# Surrogate-model predictions for real and hypothetical materials (not calculations)

compound; space group; method; remark; result
Pd6RhZn; Fm-3m; ML-r²SCAN; -; predicted electronic band gap 0.0 eV
amorphous gallium-indium-selenium-sulfur (11 at.% Ga, 10 at.% In, 62 at.% Se and 17 at.% S); -; ML-r²SCAN with HSE06's shift; "a learned potential made the glass; this method failed a lab check"; predicted optical band gap (Tauc) 1.4 eV